These calculated values have been blurred a little, so none is exact

* beta-Ga2O3, Al_Ga-O_i pair: approximate HSE06 binding energy (attraction positive) for Al_Ga(0) + O_i(+1) → Al_Ga–O_i(+1) 0.4 eV
* LiTaO3, interstitially diffusing Ag [+2], rhombohedral, unpaired electrons: 1: approximate r2SCAN migration barrier (within the (0 0 1) plane) 1.66 eV
* wurtzite GaN, Mg substituting for Ga and the P_N substitutional defect on neighbouring sites: approximate HSE06 (remark: Mg_Ga–P_N can rearrange into a lower defect) location of ε(0/-1) above the valence band edge 1.87 eV
* ferroelectric orthorhombic HfO2, single C atom replacing O and Ti occupying one Hf site on neighbouring sites: approximate HSE06 neutral complex dissociation energy 1.57 eV
* zircon (ZrSiO4), Al_Si-N_O complex: approximate HSE06 (remark: Al_Si–N_O(+4) has rearranged away from the named sites) +4/+3 transition level relative to the CBM (downward) 4.59 eV
* 4H-SiC in P63mc, complex of Al occupying one Si site and substitutional As on the Si site at nearest-neighbour separation: approximate HSE06 binding energy of the neutral pair 3.75 eV
* 2H-WS2 in P63/mmc, O_S substitutional defect paired with substitutional Cl on the S site at nearest-neighbour distance: approximate HSE06 energy released by the reaction Cl_S(0) + O_S(0) → Cl_S–O_S(0) 0.36 eV
* monoclinic ZrO2, Ti at a site normally held by Zr paired with a vacant Zr site at nearest-neighbour distance: approximate HSE06 (remark: Ti_Zr–v_Zr can rearrange into a lower defect; v_Zr can rearrange into a lower defect) energy released by the reaction Ti_Zr(0) + v_Zr(-4) → Ti_Zr–v_Zr(-4) 0.55 eV